Machine-learning estimates for known or invented materials:

[ML-r2SCAN and HSE06] CIn₄N₆OW₂ (P3₁, No. 144): static k value = 11.7
[ML-r²SCAN] AcAu₃In (110) (Cmcm, No. 63): workfunction = 3.91 eV
[ML-r2SCAN+rVV10] MoSe₂ monolayer supported on Ti₂CCl₂: unrelaxed work of separation W_sep = 0.29 J/m2
[an ML model of a dielectric-dependent hybrid with spin–orbit coupling] interface of PbTiO₃ with BaSnₓTi₁₋ₓO₃ (x = 0.25), coherently strained to (001)-oriented SrTiO₃ (remark: this method failed a lab check): conduction band offset ΔEc (positive if lower in PbTiO₃) = -0.02 eV
[ML-DD-RSH-CAM] BBrO₃Pb₂ (P321, No. 150), N substituting for O (remark: further charges may be stable): (+1/0) donor level above the valence band = 1.05 eV
[ML-r²SCAN] Sn (Im-3m, No. 229), dilute limit of V doping: ΔH_sol (elemental solute reference) = 0.71 eV
[ML-GGA-PBEsol] PTe₃Y₄ (I4/mmm, No. 139): K0 = 71 GPa
[ML-r2SCAN+rVV10 with HSE06 band edges] ordered Sr₀.₅Ca₀.₅Te (P4/nmm, No. 129), Nd substituting for Sr, in the growth limit that most favours this defect (remark: further charges may be stable): ΔHf (EF = E_VBM + Eg/2) = -0.58 eV
[ML-r2SCAN with HSE06 band edges] interface between Mo₂S₃ and 3C-SiC(001) (remark: this method failed a lab check): electron barrier height = 0.21 eV
[ML-r2SCAN+rVV10] non-crystalline SiO₂-Al₂O₃-SrO (molar ratio 47.3:21.2:31.5) (remark: a learned potential made the glass): E-modulus = 74 GPa
[ML-r2SCAN+rVV10] GeAsSe(001) with a WC(11-20) overlayer (remark: this method failed a lab check): interfacial work of separation = 1.68 J/m2
[ML-r2SCAN+U+rVV10] CsNa7Fe3Br6Cl10 (P-1): CBM effective mass = 44 m0